Compound; Symmetry; System; Theory; Remark; Result
Pd6Ge5; P21/m, no. 11; neutral vacant Pd site, Pd-rich chemical potentials; ML-DFT-r2SCAN; -; defect formation energy 1.31 eV
Co3In8ZnV24; P-62m, no. 189; In–V antisite pair, charge: 0; ML-DFT-r2SCAN; -; energy to exchange two nearby atoms 0.57 eV
GaSb; F-43m, no. 216; Sb-site N, Δμ at the growth limit of lowest defect ΔH_f; ML-r2SCAN with HSE06 band edges; further charges may be stable; formation energy with Fermi level in mid gap 2.44 eV
Bi2AcO4At; P4/mmm, no. 123; interstitial H; ML-DD-RSH-CAM; further charges may be stable; transition level above valence band (+1/0) 1.77 eV
Co(0001) [P63/mmc] on top of Si(110) [Fd-3m], coincidence cell 3; -; -; ML-r2SCAN+rVV10 with HSE06 band edges; this method failed a lab check; electron barrier 0.54 eV
Pt12Hf9Sc(001); P2/m, no. 10; -; ML-DFT-r2SCAN; -; surface energy 1.57 J/m2
Li5NbO5; C2/m; O vacancy; ML-DFT-HSE06; further charges may be stable; transition level above valence band (+1/0) 4.15 eV
Mn3AgP2; C2/m, no. 12; -; ML-DFT-r2SCAN; -; plasma frequency 1.75 eV
Zn3Si9Pd2Rh6Au4; I4/m, no. 87; -; ML-DFT-r2SCAN; -; energy of formation -0.49 eV/atom
non-crystalline hafnium zirconium aluminum oxide (Zr/(Hf+Zr+Al) = 0.23, Al/(Hf+Zr+Al) = 0.11); -; -; ML-r2SCAN+rVV10; a learned potential made the glass; formation energy -3.67 eV/atom
Ta2Sc2RaBa3O12(111); P42/mcm, no. 132; -; ML-DFT-r2SCAN; -; surface energy 1.37 J/m2
chalcopyrite GaAgTe2(001); -; from the bulk band edges; ML-DFT-HSE06; -; ionization energy 5.22 eV